These notes report only estimates from a machine-learned model of what the named methods would give, not calculations or measurements. Some random noise has been added.

Within ML-r2SCAN, the relaxed work of separation for Ti(0001) deposited over S impurities at 3.7e14 cm⁻² on HfC(001) (rock salt structure) (remark: not checked against measurements) comes to 2.6 J/m².
Method: ML-r2SCAN; property: work of separation after relaxation; structure: SiC(10-10) (4H structure) covered first with 7.5 O atoms per square nanometre and then with Rh(001) (remark: not checked against measurements); value: 1.9 J/m2.
System: Cu(111) on VB(101) (CrB structure) with Cl at a coverage of 3/4 ML where the two meet (remark: not checked against measurements); functional: ML-r2SCAN; work of adhesion (energy per area to part the interface into relaxed surfaces, leaving the impurity where the energy is lower): about 1.5 J/m².
For the In(101)/C-ended ζ-Fe2N-type W2C(110) interface with 6.3 atoms/nm² of Cl (remark: this method has passed no lab check, and failed one on pairs that react), the interfacial work of separation (both surfaces relaxed, impurity retained by the one that binds it more strongly) expected from ML-r2SCAN+rVV10 is 1.0 J/m2.
If you need the relaxed work of separation (impurity left on the energetically preferred surface) for TeO2(101) (paratellurite structure) coated with Pt(001), with a sheet density of 5.4e14 S atoms per cm² at the boundary (remark: this method failed a lab check: a work of adhesion's change between two substrates), ML-r2SCAN+rVV10 gives about 0.54 J/m2.
ML-r2SCAN+rVV10 relaxed separation work (lower of the values for leaving the impurity on the film or on the substrate) for an overlayer of Cu(001) on Si2N2O(010) (sinoite structure) with H at a coverage of 1/3 ML at the buried interface (remark: this method failed its lab check): 1.1 J/m2.
The ML-r2SCAN+rVV10 data give the impurity-modified work of separation for the Sn(100)/CuAl2-type Mo2B(101) boundary decorated with Mn at a coverage of 0.58 ML (remark: this method has passed no lab check, and failed one on pairs that react) as 3.2 J/m².
ML-r2SCAN+rVV10 predicts the film-substrate work of separation (including relaxation, with the impurity remaining on the surface where it is more stable) for NiAl(110) on Ni2Si(210) (Co2Si structure) with a sheet density of 9.7e14 H atoms per cm² trapped beneath the film (remark: this method has passed no lab check, and failed one on pairs that react) to be about 1.96 J/m2.
Note on Ag(001) on TiN(110) (rock salt structure) with an amount of N equivalent to 0.78 ML trapped beneath the film (remark: this method has passed no lab check, and failed one on pairs that react): separation energy per unit area (after relaxation, impurity kept on the side that minimizes the energy) with ML-r2SCAN+rVV10 is 1.5 J/m2.
